Estimated by a model fitted to DFT

Within surrogate HSE06, the (Ti_Ga–Se_As) defect complex in zinc-blende gallium arsenide is found to have an association energy (neutral defects, positive if bound) of 0.18 eV.
The (Niᵢ–Cl_O) defect complex in corundum (alumina) was studied in ML-estimated HSE06, where its association energy (Cl_O¹⁺ + Niᵢ⁰ ⇌ (Cl_O-Niᵢ)¹⁺, positive if bound) equals 0.37 eV.